Estimated by a model fitted to DFT

Calculations on interstitial Ti atoms in charge state +4 in SiC [P63mc] (4H) with surrogate r2SCAN yield an energy barrier for diffusion (excluding formation) of 2.5 eV.